Neural-network predictions for possibly hypothetical materials.

[ML-DFT-r2SCAN] CsCrGePt9Se4S9 in R-3, neutral V_Se defect, Se-rich chemical potentials: defect formation enthalpy ΔHf = 2.96 eV
[ML-DFT-r2SCAN] Ca2YPaN4 in P2/m, neutral V_N defect, N-rich chemical potentials: defect formation enthalpy ΔHf = 3.76 eV